Estimates only: a machine-learned model predicted what each named method would give, and no value below is a calculation or measurement. Some random noise has been added.

For a system consisting of an extra Zr atom between lattice sites at the interface that Ge(100) forms with a-Lu0.8Nb0.2O1.7 (remark: an idealized interface; a learned potential made the glass), the ML-predicted r2SCAN dopant segregation energy (best interface site relative to the semiconductor interior, negative if the interface is preferred) is -4.86 eV.
Within ML-predicted r2SCAN, the segregation energy (final minus initial energy as the dopant leaves the semiconductor interior for the best interface site) for a substitutional P atom at the interface that SiGe(110) forms with Re (hcp) (remark: an idealized interface) comes to about -1.4 eV.
The bulk-to-interface transfer energy (dopant energy at the best interface site minus that in the semiconductor) for an interstitial O atom at the Gd/Si(100) interface (remark: an idealized interface), according to ML-predicted r2SCAN, is -1.1 eV.
If ML-predicted r2SCAN is used for the Lu3Si5 (AlB2 type with ordered vacancies)/Ge(111) heterointerface hosting a single Mn interstitial (remark: an idealized interface), the resulting interfacial segregation energy is -2.4 eV.
In the ML-predicted r2SCAN description of the Hf/Si(110) interface with an extra W atom between lattice sites (remark: an idealized interface), the interfacial segregation energy is -3.9 eV.
Note on the Zn interstitial at the plane of contact between Lu (hcp) and Si(110) (remark: an idealized interface): dopant segregation energy with ML-predicted r2SCAN is -2.5 eV.
Our ML-predicted r2SCAN estimate of the dopant segregation energy (best interface site relative to the semiconductor interior, negative if the interface is preferred) for a substitutional P atom at the plane of contact between ScPt3 and Si(111) (remark: an idealized interface) is -0.5 eV.
Question: For one H atom in an interstitial position at an interface site in the Rh2Ge (Co2Si type)/Ge(111) stack (remark: an idealized interface), what is the segregation energy (energy change on moving the dopant from inside the semiconductor to its most stable interface site) in ML-predicted r2SCAN? Answer: -1.5 eV.
ML-predicted r2SCAN interfacial segregation energy (energy at the preferred interface site, taking the semiconductor interior as zero) for a single O interstitial at the interface of a-Lu2O3 on Ge(100) (remark: an idealized interface; a learned potential made the glass): -1.1 eV.
For reference, the ML-predicted r2SCAN solute segregation energy (energy with the dopant at its preferred interface site less that with it in the semiconductor) for Bi substituting for Ge where Re meets Ge(100) (remark: an idealized interface) is -1.4 eV.
